Rough figures, taken from calculations and perturbed at random

Formula; Space group; System; Theory; Remark; Result
zircon-type ZrSiO4; -; nitrogen at an oxygen site paired with a P_Si substitution; approximate HSE06; the host may rearrange around N_O–P_Si(+3); transition level for +3/+2 relative to the VBM 0.61 eV
rhombohedral LaAlO3; -; Sr_La-V_La complex; approximate HSE06; "Sr_La–v_La(0) has rearranged away from the named sites; the host may rearrange around Sr_La–v_La(0); Sr_La–v_La(-2) has rearranged away from the named sites; the host may rearrange around Sr_La–v_La(-2)"; ε(0/-2) − E_V 0.61 eV
GaP; -; -1 state of As_P bound to a nearest-neighbour P vacancy, zinc-blende; approximate HSE06; -; migration barrier (in all three dimensions) 2.66 eV
2H-AlN; -; single S atom replacing N with Ca substituting for Al as its nearest neighbour; approximate HSE06; -; binding energy (positive if they attract) (Ca_Al(+1) + S_N(+1) → Ca_Al–S_N(+2)) 0.08 eV
4H-SiC; -; single Al atom replacing Si adjacent to one P atom in place of a host C atom; approximate HSE06; -; association energy for Al_Si(-1) + P_C(+1) → Al_Si–P_C(0) 0.62 eV
monoclinic ZrO2; P21/c; Ti replacing a Zr atom next to an extra, interstitial O atom; approximate HSE06; -; ε(+1/0) referenced to the valence band edge 1.53 eV
beta-Si3N4; -; Ti at a Si site next to a V_N vacancy; approximate HSE06; -; pair binding energy for a Fermi level at the conduction band's bottom 0.24 eV
CuAu-type InGaAs2; -; first-neighbour pair formed by Si at a site normally held by In and one Zn atom in place of a host Ga atom, an ordered alloy; approximate HSE06; -; binding energy associated with Si_In(+1) + Zn_Ga(-1) → Si_In–Zn_Ga(0) 0.67 eV
TiO2; P42/mnm; vanadium migration by the interstitial mechanism, rutile, charge +5; approximate DFT (r2SCAN); In r2SCAN a form with the displaced host atom further from the guest, or the host further rearranged, lies up to 0.3 eV below the lowest compact form; Em along [0 0 1] 0.83 eV
rutile SnO2; P42/mnm; indium replacing a tin atom beside a gallium atom occupying a tin site; approximate HSE06; -; energy lowering upon pairing, Ga_Sn(0) + In_Sn(-1) → Ga_Sn–In_Sn(-1) 0.06 eV
HfZrO4; Pc; nearest-neighbour configuration of the N_O substitutional defect and Sc substituting for Hf, an ordered alloy; approximate HSE06; "the host may rearrange around N_O–Sc_Hf(+4); the host may rearrange around N_O(+7); N_O(+7) may not be converged; the host may rearrange around Sc_Hf(+1)"; pair binding energy for a Fermi level at the host's own trapped hole's level 0.55 eV
β-Ga2O3; -; Al on Ga's site next to C on O's site; approximate HSE06; -; ε(-1/-2) − E_V 4.61 eV